Estimates for ideal, clean interfaces

## tetragonal MgF2(100) with a tetragonal CrO2(100) overlayer
ML-estimated r2SCAN+rVV10 results
remark: this method failed a lab check: work of separation
interface separation energy: 1.88 J/m²

## tetragonal CaZnF4(001) with a rhombohedral RbHoO2(10-14) overlayer
ML-estimated r2SCAN+rVV10 results
interface separation energy: 0.82 J/m²

## tetragonal ZrS(001) with a tetragonal ZrAl3(001) overlayer
ML-estimated r2SCAN+rVV10 results
interface separation energy: 1 J/m²

## cubic Dy2O3(110) with a cubic HoTl(110) overlayer
ML-estimated r2SCAN+rVV10 results
remark: this method failed a lab check: work of separation
interface separation energy: 1.98 J/m²

## cubic ErAuSn(110) with a tetragonal MnF2(100) overlayer
ML-estimated r2SCAN+rVV10 results
interface separation energy: 1.63 J/m²

## cubic Mo(100) with a hexagonal MoP(10-11) overlayer
ML-estimated r2SCAN+rVV10 results
interface separation energy: 4.51 J/m²

## cubic SrMg(110) with an orthorhombic Fe3C(110) overlayer
ML-estimated r2SCAN+rVV10 results
interface separation energy: 1.89 J/m²

## tetragonal LaOCl(001) with a trigonal TiS2(0001) overlayer
ML-estimated r2SCAN+rVV10 results
interface separation energy: 0.26 J/m²

## Pm-3n Nb3Au(110) on R-3m KLaO2(10-14)
ML-estimated r2SCAN+rVV10 results
remark: this method failed a lab check: work of separation
interface separation energy: 1.39 J/m²

## Fm-3m Ni(100) on Fm-3m Na2S(110)
ML-estimated r2SCAN+rVV10 results
remark: this method failed a lab check: work of separation
interface separation energy: 1.36 J/m²

## hexagonal GaN(10-10) with a trigonal SrMg2N2(0001) overlayer
ML-estimated r2SCAN+rVV10 results
interface separation energy: 1.64 J/m²

## monoclinic V2O5(001) with a hexagonal Cd(0001) overlayer
ML-estimated r2SCAN+rVV10 results
remark: this method failed a lab check: work of separation
interface separation energy: 0.86 J/m²

## monoclinic Pt5Se4(001) with a cubic Rh2P(110) overlayer
ML-estimated r2SCAN+rVV10 results
interface separation energy: 1.85 J/m²

## Pnma CaZrO3(010) on F-43m LiAlGe(110)
ML-estimated r2SCAN+rVV10 results
interface separation energy: 1.13 J/m²

## orthorhombic SrCaSi(001) with a rhombohedral NaInS2(10-14) overlayer
ML-estimated r2SCAN+rVV10 results
interface separation energy: 1.11 J/m²

## orthorhombic Rb2ZnCl4(001) with a cubic Mo3Al2C(110) overlayer
ML-estimated r2SCAN+rVV10 results
remark: this method failed a lab check: work of separation
interface separation energy: 0.71 J/m²